Estimates for ideal, clean interfaces

formula & functional & remark & result \\
\hline
C2/m Ni$_{3}$Sn$_{4}$ (20$\bar{1}$) on top of P6/mmm TiB$_{2}$ (10$\bar{1}$1) & estimated r²SCAN+rVV10 & - & work of separation per unit area 2.68 J m⁻² \\
P4/nmm SnO (001) on top of F$\bar{4}$3m ScAuSn (110) & estimated r²SCAN+rVV10 & - & work of separation per unit area 0.84 J m⁻² \\
Pm$\bar{3}$m MgAu (110) on top of P6/mmm TaB$_{2}$ (10$\bar{1}$2) & estimated r²SCAN+rVV10 & - & work of separation per unit area 2.44 J m⁻² \\
Pt$_{3}$Sn (111) on MoB$_{2}$ (10$\bar{1}$4) & estimated r²SCAN+rVV10 & this method has passed no lab check, and failed one on pairs that react & interface separation energy 3.45 J m⁻² \\
Im-3m Fe(110) on I41/amd YSi2(001) & estimated r²SCAN+rVV10 & - & work of separation per unit area 3.48 J m⁻² \\
P6$_{4}$22 TaSi$_{2}$ (10$\bar{1}$1) on top of R$\bar{3}$m RbYS$_{2}$ (0001) & estimated r²SCAN+rVV10 & this method failed a lab check: work of separation & work of separation per unit area 0.37 J m⁻² \\
Pm-3m Sr3SnO(110) on F-43m LiAlGe(110) & estimated r²SCAN+rVV10 & this method failed a lab check: work of separation & work of separation per unit area 0.8 J m⁻² \\
Ag (001) on TiSi-terminated Ti$_{5}$Si$_{3}$ (10$\bar{1}$1) & estimated r²SCAN+rVV10 & this method has passed no lab check, and failed one on pairs that react & interface separation energy 2.3 J m⁻² \\
Pm$\bar{3}$m TiRu (100) on top of Fddd RuAl$_{2}$ (001) & estimated r²SCAN+rVV10 & this method failed a lab check: work of separation & work of separation per unit area 3.9 J m⁻² \\
Pm$\bar{3}$m FeNi$_{3}$ (110) on top of I4/mmm NbPd$_{3}$ (101) & estimated r²SCAN+rVV10 & - & work of separation per unit area 5.3 J m⁻² \\
I4$_{1}$md NbAs (101) on top of P4/mbm Hf$_{3}$Ge$_{2}$ (111) & estimated r²SCAN+rVV10 & - & work of separation per unit area 3.44 J m⁻² \\
R$\bar{3}$m KHoS$_{2}$ (10$\bar{1}$4) on top of C2/m BaBiO$_{3}$ (111) & estimated r²SCAN+rVV10 & - & work of separation per unit area 0.98 J m⁻² \\